| crystal | space group | method | remark | result |
|---|---|---|---|---|
| Ba2P2Si | P2_1/c | ML-r²SCAN+rVV10 | - | effective hole mass 0.89 m0 |
| CaGe2PdSi2Ti2 | Pmmm | ML-r²SCAN | - | Drude plasma frequency 3.04 eV |
| amorphous Hf0.56La0.37Te0.07O1.81 | - | ML-r²SCAN with HSE06's shift | a learned potential made the glass; this method failed a lab check | estimated Tauc band gap 4.67 eV |
| GaLaO4Sr | I4mm | ML-r²SCAN | - | optical dielectric constant calculated with r2SCAN 4.18 |
| HfNi2Ga on Ga2AsSb(110) | - | ML-r²SCAN | - | interfacial energy σ 0.62 J/m² |
| La0.5Bi0.5InO3/Sr0.5Pb0.5Zr0.75Ti0.25O3 on Sr0.5Pb0.5HfO3(001) | - | an ML model of a dielectric-dependent hybrid+SOC | this method failed a lab check | CBO (Sr0.5Pb0.5Zr0.75Ti0.25O3 − La0.5Bi0.5InO3) -0.37 eV |
| GeLi2S2Te | Imm2 | ML-r²SCAN | - | electron band mass 0.46 m0 |
| monolayer h-BN on Pd(100) | - | ML-r²SCAN+rVV10 with HSE06 band edges | this method failed a lab check | n-type Schottky barrier height 2.88 eV |